Values estimated by a neural network (not first-principles results)

We ran ML-r2SCAN+rVV10 with HSE06 band edges on GeS monolayer on a VSe$_{2}$ electrode (remark: this method failed a lab check) and found that its barrier height Φ$_{Bn}$ is 1.90 eV. We ran ML-r2SCAN meta-GGA on the (10-1) surface of Sc2Nb12Ni12BC3 (space group Cm) and found that its surface formation energy is 2.50 J/m². When CrI$_{3}$(0001) [R-3] grown on InF$_{3}$(10-14) [R-3c], fit 2 is calculated with ML-r2SCAN+rVV10 (remark: this method failed a lab check), the work of separation is 0.22 J/m². We ran ML-r2SCAN and r2SCAN+rVV10 on Mg(HSeTe$_{3}$)$_{2}$·2H$_{2}$O (space group P2$_{1}$/c) and found that its ε$_{s}$ is 19.3. When melt-quenched amorphous GeTeSe (atomic ratio Ge:Te:Se = 59:23:18) is calculated with ML-r2SCAN+rVV10 (remark: a learned potential made the glass), the E$_{form}$ is 0.04 eV/atom. We ran ML-HSE06+SOC on the In$_{0.1875}$Al$_{0.125}$Ga$_{0.6875}$As/InAs heterojunction (substrate: GaAs(001)) (remark: this method failed a lab check) and found that its valence band offset of the first layer with respect to the second layer is -0.33 eV. We ran ML-r2SCAN meta-GGA on a (100) slab of GeF$_{3}$ (space group P4$_{2}$/mcm) and found that its surface formation energy is 0.15 J/m². When Ag$_{6}$(SO$_{4}$)(SeO$_{4}$)F$_{2}$ (space group P-1) is calculated with ML-r2SCAN+rVV10, the formation enthalpy is -0.86 eV/atom. We ran ML-r2SCAN meta-GGA on a (31-2) slab of CaHf$_{4}$Mg$_{5}$Te$_{14}$S$_{6}$ (space group C2/m) and found that its surface formation energy is 0.23 J/m². When Lu$_{3}$GeSe$_{2}$ (space group Immm) is calculated with ML-r2SCAN+rVV10, the bulk modulus B$_{0}$ is 85 GPa. When the NaNbO$_{3}$/LaScO$_{3}$ heterojunction (substrate: K$_{0.5}$Ag$_{0.5}$NbO$_{3}$(001)) is calculated with an ML model of a dielectric-dependent hybrid+SOC (remark: this method failed a lab check), the conduction band offset of the second layer with respect to the first layer is 3.00 eV. When InP0.9375Sb0.0625/InAs0.75P0.25 on InP0.9375Sb0.0625(110) is calculated with ML-HSE06+SOC (remark: this method failed a lab check), the valence band offset of the first layer with respect to the second layer is -0.29 eV.